ML-r2SCAN gives Cr-doped hcp-Co at 850 K a free energy of solute segregation to grain boundaries of -0.17 eV.
ML-r2SCAN gives monoclinic Th<sub>4</sub>N<sub>3</sub>AuCdSb (Pm, monoclinic) a bulk modulus of 99 GPa.
ML-r2SCAN+U predicts that Fe10Ni3WO19F4 (P4/nmm) has an estimated band gap of 1.68 eV.
ML-HSE06 + spin-orbit coupling predicts that InAs0.3125P0.6875/In0.0625Ga0.9375As0.375Sb0.625 on InP(001) (remark: this method failed a lab check) has a barrier height for holes going from InAs<sub>0.3125</sub>P<sub>0.6875</sub> to In<sub>0.0625</sub>Ga<sub>0.9375</sub>As<sub>0.375</sub>Sb<sub>0.625</sub> of -0.77 eV.
ML-HSE06 + spin-orbit coupling gives the junction between InGaAs (12.5% In) and HgZnS (37.5% Hg) (substrate: Ge(110)) (remark: this method failed a lab check) a barrier height for holes going from In<sub>0.125</sub>Ga<sub>0.875</sub>As to Hg<sub>0.375</sub>Zn<sub>0.625</sub>S of 1.14 eV.
ML-r2SCAN+rVV10 predicts that rhombohedral Cs<sub>2</sub>KCoH<sub>6</sub> (R3c, rhombohedral) has a G of 9.8 GPa.
ML-HSE06 predicts that Ce6H3Br4N3Cl2 (P21) has an estimated band gap of 2.69 eV.
ML-r2SCAN gives monoclinic ZrF<sub>4</sub> (P2<sub>1</sub>/c, monoclinic) a G of 56 GPa.
ML-r2SCAN+rVV10 gives the monoclinic RbBi (10-2) surface (P2<sub>1</sub>/c, monoclinic) a surface energy per unit area of 0.25 J/m^2.
ML-r2SCAN gives orthorhombic KMgInS<sub>3</sub> (Cmcm, orthorhombic) (remark: without LO-TO splitting) a highest-frequency Γ mode without LO–TO splitting of 379 1/cm.
ML-r2SCAN gives BaSr2CuF8 (Pmmm) an effective mass of electrons of 23.4 m₀.
ML-HSE06 predicts that amorphous Si58Mg35Y7 oxynitride with 36% N (remark: a learned potential made the glass) has an estimated E<sub>g</sub> (with band tails) of 4.30 eV.
ML-r2SCAN+rVV10 predicts that CaZr3Cd2Se5S4 (R-3) has a G of 19.9 GPa.
ML-r2SCAN predicts that K3PbTi2(CN2)6 (R3) has an E<sub>f</sub> of -0.47 eV atom⁻¹.
ML-r2SCAN+rVV10 gives triclinic Zr(CO<sub>3</sub>)<sub>2</sub> (P-1, triclinic) an effective mass of electrons of 1.56 m₀.
ML-r2SCAN gives Cs2Cd2SbTeCl (I4mm) a G of 9.8 GPa.
ML-r2SCAN predicts that a neutral C-site vacancy in orthorhombic Hf<sub>3</sub>Ti<sub>6</sub>As<sub>2</sub>C<sub>7</sub> (Cmme, orthorhombic) (C-rich) has a formation energy E<sub>f</sub> of 1.27 eV.
ML-r2SCAN+rVV10 predicts that a dilute Zn solute in Ti (P63/mmc) has a solution enthalpy referenced to the pure solute element of -0.21 eV.
ML-r2SCAN+rVV10 with HSE06 band edges predicts that a Ga interstitial in tetragonal Ga<sub>3</sub>AlSb<sub>4</sub> (I-42m, tetragonal) (remark: further charges may be stable) has a transition level ε(+1/0) measured from the VBM of 1.11 eV.
ML-HSE06 + spin-orbit coupling gives the junction between InAlSb (12.5% In) and InAlSb (18.75% In) (substrate: GaSb(110)) (remark: this method failed a lab check) a barrier height for electrons going from In<sub>0.125</sub>Al<sub>0.875</sub>Sb to In<sub>0.1875</sub>Al<sub>0.8125</sub>Sb of -0.01 eV.
ML-r2SCAN gives the trigonal MoFe<sub>2</sub>Pt<sub>6</sub> (0001) surface (P-31m, trigonal) a surface energy per unit area of 1.34 J/m^2.
ML-r2SCAN+rVV10 predicts that a-HfO<sub>2</sub>-Al<sub>2</sub>O<sub>3</sub> (molar ratio 75:25) (remark: a learned potential made the glass) has a dens. of 7.49 g/cm^3.
ML-r2SCAN with HSE06's shift predicts that a-SiO<sub>2</sub>-Y<sub>2</sub>O<sub>3</sub>-Al<sub>2</sub>O<sub>3</sub> (molar ratio 89.5:6.1:4.4) (remark: a learned potential made the glass; this method failed a lab check) has an estimated Tauc optical gap of 6.74 eV.
ML-r2SCAN+rVV10 with HSE06 band edges gives Sr on Ag's site in AgIn3P2Se2 (P-4m2) (in the growth that favours it most) (remark: further charges may be stable) a defect formation enthalpy with the Fermi energy at midgap of 1.06 eV.
ML-r2SCAN+rVV10 with HSE06 band edges gives the Pt (001)/SiO<sub>2</sub> (111) (α-cristobalite structure) interface a Schottky barrier to the conduction band of 5.37 eV.
ML-r2SCAN+rVV10 with HSE06 band edges gives Ba<sub>3</sub>GeO (010) [Pnma] covered by RuAl (100) [Pm-3m] (remark: this method failed a lab check) a Schottky barrier to the conduction band of 0.67 eV.
ML-r2SCAN predicts that amorphous SiO2/HfO2 with an oxide layer of 50% P and 50% Ce, at 3.6×10¹⁴ cations/cm² (remark: a learned potential made the glass; this method failed a lab check; the HfO2 is largely crystalline) has a ΔV<sub>th</sub> of -0.591 V.
ML-r2SCAN+rVV10 gives monoclinic Mg<sub>3</sub>Si<sub>2</sub>Sn<sub>2</sub>S<sub>9</sub> (P2<sub>1</sub>, monoclinic) (temperature: 300) an isotropic average of the lattice thermal conductivity tensor at room temperature without isotopic disorder (phonon Boltzmann equation, r2SCAN meta-GGA) of 0.99 W/m·K.
ML-r2SCAN predicts that the orthorhombic CaTa<sub>2</sub>F<sub>11</sub> (130) surface (Ibam, orthorhombic) has a surface energy per unit area of 0.30 J/m^2.
ML-r2SCAN+rVV10 gives P63/mmc Hf(0001) on Fd-3m PrMg2(100) (remark: this method failed a lab check) a work of interfacial separation of 2.44 J/m^2.
ML-r2SCAN gives a-SiO<sub>2</sub> covered by BeNb (remark: a learned potential made the glass; this method failed a lab check) an effective work function (EWF) of 3.94 eV.
ML-r2SCAN+rVV10 gives tetragonal LiInSiTe<sub>4</sub> (P4/nbm, tetragonal) a bulk modulus of 21.9 GPa.